Neural-network predictions for real and hypothetical materials:

We ran ML-r2SCAN on Ti15.5Si11.2Sc7.6La1.8O56.9N7 glass (remark: a learned potential made the glass) and found that its predicted gap with tail states is 2.6 eV. When Se-Ga-Si-S glass (24 at.% Ga, 23 at.% Si and 21 at.% S, balance Se) is calculated with ML-r2SCAN+D3 (remark: a learned potential made the glass), the predicted band gap (tail states excluded) is 2.0 eV. When amorphous Si54Mg46 oxide is calculated with ML-r2SCAN (remark: a learned potential made the glass), the predicted gap with tail states is 4.3 eV. When amorphous La48Si40Ta12 oxide is calculated with ML-r2SCAN (remark: a learned potential made the glass), the predicted gap with tail states is 4.4 eV. When Te-Ge-Si glass (28 at.% Ge and 20 at.% Si, balance Te) is calculated with ML-r2SCAN+D3 (remark: a learned potential made the glass), the predicted band gap (tail states excluded) is 1.1 eV. We ran ML-r2SCAN on Si-Y-Al-O glass (cation ratio Si:Y:Al = 81:14:5) (remark: a learned potential made the glass) and found that its predicted gap with tail states is 4.9 eV. We ran ML-HSE06 on amorphous Si52Al42Sc6 oxide (remark: a learned potential made the glass) and found that its predicted gap with tail states is 5.7 eV. We ran ML-r2SCAN on amorphous Al81Si19 oxide (remark: a learned potential made the glass) and found that its predicted gap with tail states is 4.3 eV. When amorphous Te87Sr13 oxynitride with 40% N is calculated with ML-r2SCAN (remark: a learned potential made the glass), the predicted gap with tail states is 1.8 eV. We ran ML-r2SCAN on amorphous Si52Al29Mg19 oxide (remark: a learned potential made the glass) and found that its predicted gap with tail states is 4.4 eV. We ran ML-r2SCAN+D3 on amorphous Sb39Se40Te21 (remark: a learned potential made the glass) and found that its predicted band gap (tail states excluded) is 1.2 eV. When Si30Y3.8Al1O60.5N4.6 glass is calculated with ML-HSE06 (remark: a learned potential made the glass), the predicted gap with tail states is 5.2 eV. We ran ML-HSE06 on amorphous Si69Ta31 oxide (remark: a learned potential made the glass) and found that its predicted gap with tail states is 5.3 eV. When S-Se-As glass (29 at.% Se and 15 at.% As, balance S) is calculated with ML-r2SCAN+D3 (remark: a learned potential made the glass), the predicted band gap (tail states excluded) is 2.0 eV. We ran ML-HSE06 on amorphous Si86Sr8Al6 oxide (remark: a learned potential made the glass) and found that its predicted gap with tail states is 5.7 eV. We ran ML-HSE06 on amorphous Sb44Se56 (remark: a learned potential made the glass) and found that its predicted band gap (tail states excluded) is 1.7 eV. We ran ML-HSE06 on Se-Ga-Te glass (24 at.% Ga and 11 at.% Te, balance Se) (remark: a learned potential made the glass) and found that its predicted band gap (tail states excluded) is 1.7 eV. When Si25.6Ta10O41.3N23.2 glass is calculated with ML-HSE06 (remark: a learned potential made the glass), the predicted gap with tail states is 3.3 eV. We ran ML-HSE06 on Sb-Te-Ge glass (32 at.% Te and 19 at.% Ge, balance Sb) (remark: a learned potential made the glass) and found that its predicted band gap (tail states excluded) is 1.2 eV. When amorphous Si94Al3Ti3 oxide is calculated with ML-HSE06 (remark: a learned potential made the glass), the predicted gap with tail states is 5.6 eV. We ran ML-HSE06 on Ta15Si14.4Y2.6O64N4.1 glass (remark: a learned potential made the glass) and found that its predicted gap with tail states is 4.4 eV. When amorphous Ge41As16Se27Te16 is calculated with ML-r2SCAN+D3 (remark: a learned potential made the glass), the predicted band gap (tail states excluded) is 1.2 eV. When glassy Ga-Sb (16 at.% Sb, balance Ga) is calculated with ML-HSE06 (remark: a learned potential made the glass), the predicted band gap (tail states excluded) is 1.7 eV. We ran ML-HSE06 on amorphous Si68Al32 oxynitride with 35% N (remark: a learned potential made the glass) and found that its predicted gap with tail states is 4.6 eV. We ran ML-HSE06 on Se-Si-Ga-As glass (13 at.% Si, 12 at.% Ga and 7 at.% As, balance Se) (remark: a learned potential made the glass) and found that its predicted band gap (tail states excluded) is 2.3 eV. When amorphous Si67Al17Sc16 oxynitride with 26% N is calculated with ML-r2SCAN (remark: a learned potential made the glass), the predicted gap with tail states is 3.3 eV. We ran ML-r2SCAN+D3 on amorphous S50Ga8Te42 (remark: a learned potential made the glass) and found that its predicted band gap (tail states excluded) is 1.0 eV. When Si23.6Sr13Ti4.1O41.6N17.8 glass is calculated with ML-HSE06 (remark: a learned potential made the glass), the predicted gap with tail states is 3.5 eV. We ran ML-HSE06 on amorphous Sb82Al18 oxide (remark: a learned potential made the glass) and found that its predicted gap with tail states is 3.6 eV. We ran ML-r2SCAN+D3 on Se-S-As glass (22 at.% S and 10 at.% As, balance Se) (remark: a learned potential made the glass) and found that its predicted band gap (tail states excluded) is 1.7 eV. When amorphous Mg55Al26Ti11Si8 oxide is calculated with ML-r2SCAN (remark: a learned potential made the glass), the predicted gap with tail states is 3.5 eV. We ran ML-HSE06 on As-S-Se-Si glass (24 at.% S, 19 at.% Se and 8 at.% Si, balance As) (remark: a learned potential made the glass) and found that its predicted band gap (tail states excluded) is 2.3 eV.